Estimated by a model fitted to DFT

4H-silicon carbide, interstitial He diffusion, +2 charge state
functional: ML-estimated r²SCAN
migration barrier: 2.09 eV